ML-r²SCAN gives Ga5P15Pt21Sm10Zr14 (P1) a shear modulus of 64 GPa.
ML-r2SCAN+rVV10 gives glassy Si22Al19.5O28.6N29.8 (remark: a learned potential made the glass) a density of 3.0 g/cm³.
ML-r2SCAN+rVV10 predicts that a dilute In solute in Bi (R-3m) has a heat of solution from its element of 0.3 eV.
ML-r2SCAN+rVV10 with HSE06 band edges predicts that a cubic AlSb(110)/monoclinic Ta2O5(100) junction has a valence offset (film less substrate) of 4.0 eV.
ML-r2SCAN with HSE06 band edges predicts that PdCu3 deposited on AlAs(110) (remark: this method failed a lab check) has an electron barrier of 0.9 eV.
ML-r²SCAN gives crystalline WZrN2 on top of a-ZrO2, with 7 interfacial O atoms per nm² (remark: a learned potential made the glass) a unrelaxed work of separation of 4.3 J/m².
ML-r2SCAN+rVV10 predicts that Zr(0001) on Ca-ended CaSnO3(010) (orthorhombic perovskite structure) (remark: this method failed a lab check) has a work of separation of 2.0 J/m².
ML-r2SCAN+rVV10 predicts that amorphous Si60Hf34Zr6 oxide (remark: a learned potential made the glass) has a density of 4.6 g/cm³.
ML-r²SCAN gives GaIr8P4Si5Sr6 (I23) a plasma frequency of 2.0 eV.
ML-r²SCAN predicts that zinc dissolved at low concentration in platinum has a heat of solution from its element of -1.6 eV.
an ML model of a learned potential predicts that glassy As-Se-Ge-Si (38 at.% Se, 15 at.% Ge and 8 at.% Si, balance As) has a density of 4.2 g/cm³.
ML-HSE06 gives Na5Y4Ge4O16F (I-4) a predicted band gap of 5.8 eV.
an ML model of the study of a defect (r2SCAN, against HSE06's band edges) gives Pd in an interstitial position in Hg2P4SiSn (I-4) (remark: further charges may be stable) a defect's formation energy in mid-gap, under the growth that favours it of 1.7 eV.
ML-r2SCAN+rVV10 with HSE06 band edges gives a Mg atom occupying a La lattice site in Au3Bi4La3 (I-43d) (in the growth that favours it most) (remark: further charges may be stable) a formation energy with Fermi level in mid gap of 1.1 eV.
ML-r²SCAN predicts that AlCo2Ti (P63/mmc) has a plasma frequency of 2.6 eV.
ML-r²SCAN gives amorphous Al70La24Sb6 oxide (remark: a learned potential made the glass) a formation energy of -3.2 eV/atom.
an ML model of the study of adsorption in HSE06 (starting from r2SCAN's structures) predicts that the (001) facet of Fe4Ni7P4Ru (C2221) has an adsorption energy of Cl by HSE06 of -1.3 eV.
ML-r²SCAN gives AuSiNS (I4/mmm) a shear modulus of 34 GPa.
ML-r²SCAN gives the (110) surface of BeSiAsP (Cc) a surface energy of 1.2 J/m².
an ML model of a dielectric-dependent hybrid + SOC gives the β-(In0.125Ga0.875)2O3/β-(Al0.375Ga0.625)2O3 heterojunction grown on β-Al0.75Ga1.25O3(001) (remark: this method failed a lab check) a hole barrier from the first layer into the second of 0.1 eV.
ML-r²SCAN predicts that a neutral Mn vacancy in Au2MnTa (P4/mmm) (Mn-rich) has a defect formation energy of 1.2 eV.
ML-r2SCAN+U predicts that Ca2CrO6Sb (Fm-3m) (at 300 K) has an isotopically pure lattice thermal conductivity of 7 W/(m K).
ML-r²SCAN predicts that the (110) facet of Mg3Si20Sr4 (Pm-3n) has a surface energy of 0.8 J/m².
ML-r²SCAN gives Al2Fe2Se7Sr (R3m) an energy of formation of -0.9 eV per atom.
ML-r2SCAN+rVV10 with HSE06 band edges predicts that Zn(0001) on Sr-ended SrZrO3(101) (orthorhombic perovskite structure) has an electron barrier of 1.8 eV.
ML-r²SCAN predicts that Cr8YZr3 (R3m) has a plasma frequency of 2.4 eV.
ML-r²SCAN predicts that Mn2P4Y (I4/mmm) has a shear modulus of 67 GPa.
ML-r2SCAN+rVV10 gives P42/mnm CrO2(100) on C2/m Ga2O3(100) (remark: this method failed a lab check) a work of separation of 0.7 J/m².
ML-r²SCAN gives CaBe on top of a-ZrO2 (remark: a learned potential made the glass) a unrelaxed work of separation of 3.3 J/m².
ML-r2SCAN+D4 predicts that the (0001) facet of MoZr (R-3m) has a work function of 3.6 eV.
ML-r²SCAN gives MgNb2O6 (P42/mnm) an electronic permittivity by r2SCAN of 5.2.
ML-r²SCAN gives Co10HfLa (Pmmm) a predicted band gap of 0.0 eV.